crystal & space group & system & method & remark & result \\
\hline
Ta5As4 on F-terminated diamond(110) & - & - & ML-r2SCAN with HSE06 band edges & this method failed a lab check & Φ$_{Bn}$ 0.8 eV \\
Lu3Si5 on GaAs(001) & - & - & ML-r2SCAN & - & specific interfacial energy 0.1 J m⁻² \\
CrPbNpF8 & I-4 & - & ML-r2SCAN+U & - & m$_h$* 27 m0 \\
La5Ir2In2 & Cmce & neutral In vacancy, In-rich & ML-r2SCAN & - & energy of formation 1.4 eV \\
Ba1 N6 & Fddd, orthorhombic & T = 300 K & ML-r2SCAN & - & κ$_{lat}$ without phonon-isotope scattering 1.1 W/m-K \\
Pmc21 AlInN2(100) [wurtzite (11-20)] on R-3m RbLaO2(10-14) & - & - & ML-r2SCAN+rVV10 & this method failed a lab check & ideal work of separation (W$_{sep}$) 1.9 J m⁻² \\
In0.5625Al0.4375As0.875Sb0.125/AlSb on GaSb(001) & - & - & ML-HSE06+SOC & this method failed a lab check & conduction band discontinuity ΔE$_c$ (positive if higher in AlSb) 0.9 eV \\
P12 Ru19 Y5 & P$\bar{6}$2m, hexagonal & (10$\bar{1}$1)-oriented surface & ML-r2SCAN & - & surface energy γ 2.0 J m⁻² \\
TaC(100)/PtTe$_2$ monolayer & - & - & ML-r2SCAN+rVV10 with HSE06 band edges & this method failed a lab check & Φ$_{Bn}$ 0.5 eV \\
Pnma ZrPtGe(001) on P3121 Te(10-10) & - & - & ML-r2SCAN+rVV10 with HSE06 band edges & this method failed a lab check & Φ$_{Bn}$ 0.3 eV \\
PdSb$_2$/Si(001) Schottky contact, with Se segregated at the interface & - & - & ML-r2SCAN & - & specific interfacial energy 0.7 J m⁻² \\
bcc Ta & - & single manganese impurity atom & ML-r2SCAN & - & solution energy E$_{sol}$ (elemental solute reference) 0.3 eV \\
Cu$_2$CdSnS$_4$(001) with a La$_2$Si$_2$O$_7$(011) overlayer & - & - & ML-r2SCAN+rVV10 with HSE06 band edges & - & valence band discontinuity ΔE$_v$ (positive if higher in La$_2$Si$_2$O$_7$) -1.8 eV \\
Ga1 Ge3 N5 & I4/mmm, tetragonal & - & ML-r2SCAN & - & formation energy 0.0 eV atom⁻¹ \\
interface between crystalline V$_3$HfC$_4$ and HfSiO$_4$, with 4.5 interfacial O atoms per nm² & - & - & ML-r2SCAN & a learned potential made the glass; this method failed a lab check & effective metal work function 4.2 eV \\
cubic SrZrO$_3$(100) with a CaCd$_2$P$_2$(10$\bar{1}$1) overlayer & - & - & ML-r2SCAN+rVV10 with HSE06 band edges & - & valence band discontinuity ΔE$_v$ (positive if higher in CaCd$_2$P$_2$) 2.7 eV \\